Estimated by a model fitted to DFT

{"formula": "GeO2(110) (rutile type)/Al(111) interface", "xc": "ML-predicted r²SCAN+rVV10", "remark": "this method failed a lab check: a work of adhesion's change between two substrates", "work of separation [J/m²]": 1.46}
{"formula": "CoSi2(111)/Li(111) interface", "xc": "ML-predicted r²SCAN+rVV10", "work of separation [J/m²]": 2.4}
{"formula": "Ni2B(110)/CoGe(110) interface", "xc": "ML-predicted r²SCAN+rVV10", "work of separation [J/m²]": 3.58}
{"formula": "Ir(111)/NbC(100) interface", "xc": "ML-predicted r²SCAN+rVV10", "work of separation [J/m²]": 3.46}
{"formula": "Pm-3m HoMg(100) on P-4m2 Ga2AsP(001) [zincblende (100)]", "xc": "ML-predicted r²SCAN+rVV10", "remark": "this method failed a lab check: work of separation", "work of separation [J/m²]": 2.87}
{"formula": "Sc(0001) on PbWO4(101) (scheelite structure)", "xc": "ML-predicted r²SCAN+rVV10", "remark": "this method failed a lab check: a work of adhesion's change between two substrates", "work of separation [J/m²]": 2.48}
{"formula": "CuAl2-structured Ni2B(101)/CuAu(101) interface", "xc": "ML-predicted r²SCAN+rVV10", "remark": "this method has passed no lab check, and failed one on pairs that react", "work of separation [J/m²]": 3.27}
{"formula": "I41/amd Mo2N(101) on I-4 Ti3Ge(110)", "xc": "ML-predicted r²SCAN+rVV10", "work of separation [J/m²]": 4.37}
{"formula": "YSi(001)/Sc2C(10-10) interface", "xc": "ML-predicted r²SCAN+rVV10", "work of separation [J/m²]": 1.64}
{"formula": "ScPt3(100)/ZnP2(001) interface", "xc": "ML-predicted r²SCAN+rVV10", "remark": "this method failed a lab check: work of separation", "work of separation [J/m²]": 2.28}
{"formula": "Zr(0001) on VSi2(11−21) (C40 structure)", "xc": "ML-predicted r²SCAN+rVV10", "remark": "this method has passed no lab check, and failed one on pairs that react", "work of separation [J/m²]": 4.06}
{"formula": "Ni2Si(100)/bcc W(111) interface", "xc": "ML-predicted r²SCAN+rVV10", "work of separation [J/m²]": 5.49}
{"formula": "Na(110) on MoSi2(110) (molybdenum disilicide structure)", "xc": "ML-predicted r²SCAN+rVV10", "remark": "this method has passed no lab check, and failed one on pairs that react", "work of separation [J/m²]": 1.2}
{"formula": "Li(110) on Pd2Si(10−11) (Fe2P structure)", "xc": "ML-predicted r²SCAN+rVV10", "remark": "this method has passed no lab check, and failed one on pairs that react", "work of separation [J/m²]": 2.3}
{"formula": "δ-NbN(100)/cubic GaN(110) interface", "xc": "ML-predicted r²SCAN+rVV10", "remark": "this method failed a lab check: work of separation", "work of separation [J/m²]": 2.23}
{"formula": "W5Si3(110)/AlInP2(112) [zincblende (110)] interface", "xc": "ML-predicted r²SCAN+rVV10", "remark": "this method failed a lab check: work of separation", "work of separation [J/m²]": 2.44}
{"formula": "Nb2C(100)/ZrSiSe(001) interface", "xc": "ML-predicted r²SCAN+rVV10", "work of separation [J/m²]": 1.92}
{"formula": "Ta2Se3(10-1)/TaGe2(10-10) interface", "xc": "ML-predicted r²SCAN+rVV10", "work of separation [J/m²]": 1.39}
{"formula": "Fm-3m BaO(100) on I-42m Cu2CdSiTe4(001)", "xc": "ML-predicted r²SCAN+rVV10", "work of separation [J/m²]": 0.64}
{"formula": "Ru5Si3(010)/NdBO3(100) interface", "xc": "ML-predicted r²SCAN+rVV10", "remark": "this method failed a lab check: work of separation", "work of separation [J/m²]": 1.48}
{"formula": "P4/mbm YB4(100) on P-3m1 PdTe2(0001)", "xc": "ML-predicted r²SCAN+rVV10", "work of separation [J/m²]": 1.99}
{"formula": "ilmenite-structured ZnTiO3(10−14)/Nb(110) interface", "xc": "ML-predicted r²SCAN+rVV10", "remark": "this method failed a lab check: a work of adhesion's change between two substrates", "work of separation [J/m²]": 2.7}
{"formula": "Mo3Ge(100)/BeTe(100) interface", "xc": "ML-predicted r²SCAN+rVV10", "remark": "this method failed a lab check: work of separation", "work of separation [J/m²]": 2.14}
{"formula": "Im-3m Nb(110) on P-31m Ta2N(10-10)", "xc": "ML-predicted r²SCAN+rVV10", "work of separation [J/m²]": 4.3}
{"formula": "I4/mmm WSi2(101) on Pm-3m ThRh3(100)", "xc": "ML-predicted r²SCAN+rVV10", "work of separation [J/m²]": 5.12}
{"formula": "Zr(10-11)/TiO(20-1) interface", "xc": "ML-predicted r²SCAN+rVV10", "work of separation [J/m²]": 2.74}
{"formula": "NiSi2(110)/HfO2(010) (Pbca) interface", "xc": "ML-predicted r²SCAN+rVV10", "remark": "this method failed a lab check: work of separation", "work of separation [J/m²]": 1.06}
{"formula": "Fm-3m Pd(111) on P213 CoSi(111)", "xc": "ML-predicted r²SCAN+rVV10", "work of separation [J/m²]": 4.02}
{"formula": "PdTe(10-10)/BiOBr(001) interface", "xc": "ML-predicted r²SCAN+rVV10", "remark": "this method failed a lab check: work of separation", "work of separation [J/m²]": 0.18}
{"formula": "Nb3Ge(100)/CaHCl(001) interface", "xc": "ML-predicted r²SCAN+rVV10", "remark": "this method failed a lab check: work of separation", "work of separation [J/m²]": 0.65}
{"formula": "ScSe(100)/Si(111) interface", "xc": "ML-predicted r²SCAN+rVV10", "remark": "this method failed a lab check: work of separation", "work of separation [J/m²]": 1.86}
{"formula": "Fdd2 Y3Ge5(011) on Fm-3m Co2FeAl(100)", "xc": "ML-predicted r²SCAN+rVV10", "work of separation [J/m²]": 3.8}